Estimated by a model fitted to DFT

formula, symmetry, case, functional, remark, result
α-gallium mononitride, -, Ga(i)-O(N) complex, ML-estimated HSE06 hybrid DFT, shallow levels aren't counted, (+1/0) level's depth below the conduction band minimum 0.42 eV
cuprite (dicopper oxide), -, Be(i)-Sn(Cu) complex, surrogate HSE06 hybrid DFT, shallow levels aren't counted, (+1/0) level's depth below the conduction band minimum 0.48 eV
4H-carborundum, -, Co(i)-Ga(Si) complex, estimated HSE06 hybrid DFT, shallow levels aren't counted, (0/-1) level's depth below the conduction band minimum 0.12 eV
bixbyite indium sesquioxide, Ia-3, Fe(i)-Sb(In) complex, surrogate HSE06 hybrid DFT, shallow levels aren't counted, (+4/+3) level's depth below the conduction band minimum 1.29 eV
alpha-quartz germanium oxide, -, Fe(Ge)-B(Ge) complex, estimated HSE06 hybrid DFT, shallow levels aren't counted, (+2/+1) level's depth below the conduction band minimum 5.41 eV
zinc-blende GaP, F-43m, K on Ga's site next to Te on P's site, ML-estimated HSE06 hybrid DFT, shallow levels aren't counted, (0/-1) level's depth below the conduction band minimum 1.69 eV
monoclinic hafnium zirconate (HfZrO4), Pc, "P(Hf)-In(Zr) complex, ordered arrangement of the alloy atoms", ML-predicted HSE06 hybrid DFT, shallow levels aren't counted, (+1/0) level's depth below the conduction band minimum 4.93 eV
θ-aluminium oxide, C2/m, Cu(Al)-C(O) complex, ML-estimated HSE06 hybrid DFT, shallow levels aren't counted, (-1/-2) level's depth below the conduction band minimum 2.26 eV